# Properties predicted by machine learning for known or invented materials

Within ML-r2SCAN with HSE06 band edges, N on O's site in P2Te2O9 (Cc) (remark: further charges may be stable) is found to have an acceptor ionization energy (−/0) of 1.70 eV.
Within ML-DD-RSH-CAM, the point defect C_{S} in AgAlHg2S4 (#121) (remark: further charges may be stable) is found to have an acceptor ionization energy (−/0) of 1.36 eV.